Compound, Space group, Method, Hole mass [m_e]
Tl2H14N2Pr2O16S4, P2_1/c, ML-r²SCAN+rVV10, 7.3
LiSm2AgTe4, P3221, ML-r²SCAN+rVV10, 0.51